Estimates, from a fitted model

Columns: ML-estimated band gap [eV]; ML-estimated Debye temperature [K]; ML-estimated formation enthalpy [eV/atom]; ML-estimated bulk modulus B [GPa]
Na2PdCl4O12 2.8 245 -0.51 18
KBi2.75In0.25S5 1.2 184 -0.57 30
Ta2Ho4S11 1.4 281 -1.8 78
YTlTe2 1.0 166 -1.2 33
Si0.81As0.19 1.0 475 -0.06 76
Ba0.25Zn0.75Se 2.7 239 -1.2 48
HfTeO 1.2 225 -2.3 51
Co0.6Ni0.4SbS 0.37 356 -0.42 110